ML estimates for materials that may not exist (not first-principles results).

* Zr5S4 (I4/m), (321) surface: an ML model of the study of adsorption in HSE06+D4 (starting from r²SCAN's structures) adsorption energy of H by HSE06+D4 -0.85 eV
* hafnium diboride (HfB2) (P6/mmm), (10-11) facet: ML-RPBE adsorption energy of CH3 by RPBE 0.03 eV
* Cr2Si(110) surface (P42/mnm): ML-DFT (r2SCAN) adsorption energy of Cl by r2SCAN -1.66 eV
* MnCu4(121) surface (I4/m): ML-DFT (r2SCAN) adsorption energy of O by r2SCAN -0.06 eV
* YSr4CsAs4(010) surface (Cc): ML-DFT (r2SCAN) adsorption energy of OOH by r2SCAN 1.79 eV
* Mn3Cu4Se (I4/mmm), (001) surface: ML-RPBE adsorption energy of OH by RPBE 0.35 eV
* Al3ScAs4(102) surface (I-42m): ML-RPBE adsorption energy of H by RPBE 0.46 eV
* Cl2SiS(101) surface (I-42d): ML-BEEF-vdW, on RPBE's structures adsorption energy of Cl by BEEF-vdW 0.69 eV
* NiCu7Al3Y2(010) surface (Pmn21): an ML model of the study of adsorption in HSE06+D4 (starting from r²SCAN's structures) adsorption energy of H by HSE06+D4 -0.99 eV
* AuIr(100) surface (Imma): ML-RPBE adsorption energy of N by RPBE 1.22 eV
* Sr3Ga2 (I4/mmm), (116) surface: ML-RPBE adsorption energy of S by RPBE -2.66 eV
* Nb2Pd5Pt5 (C2/m), (311) surface: an ML model of the study of adsorption in HSE06 (starting from r²SCAN's structures) adsorption energy of CO by HSE06 -1.71 eV
* Ti2Hf2N(001) surface (P4/mmm): ML-RPBE adsorption energy of CO by RPBE -3.28 eV
* Ag6YbSi2(100) surface (P4/mmm): ML-DFT (r2SCAN) adsorption energy of F by r2SCAN -1.99 eV
* ZrGa2O5(011) surface (Cmcm): ML-RPBE adsorption energy of H by RPBE 0.62 eV
* Ta7Se4S9(0001) surface (R3): ML-RPBE adsorption energy of OH by RPBE 0.42 eV
* InAuY2(110) surface (Fm-3m): ML-RPBE adsorption energy of CO by RPBE -1.11 eV
* Au2Pd3CeLa2(51-3) surface (Cm): ML-RPBE adsorption energy of H by RPBE -0.36 eV
* Au4La3Sr3(011) surface (Amm2): ML-RPBE adsorption energy of H by RPBE -0.63 eV
* CeY4N5(31-2) surface (C2/m): ML-DFT (r2SCAN) adsorption energy of C by r2SCAN 2.85 eV
* HfTi2Ni4Sb4 (I-42m), (001) surface: ML-DFT (r2SCAN) adsorption energy of H by r2SCAN -0.69 eV
* Pd2NbO3(10-1) surface (P21/m): an ML model of the study of adsorption in HSE06 (starting from r²SCAN's structures) adsorption energy of O by HSE06 1.73 eV
* Mn6Ga3Co14Ge6Ir7(211) surface (Ibam): ML-RPBE adsorption energy of N by RPBE -0.46 eV
* In3FeSi2(110) surface (Pbcn): ML-RPBE adsorption energy of N by RPBE -0.14 eV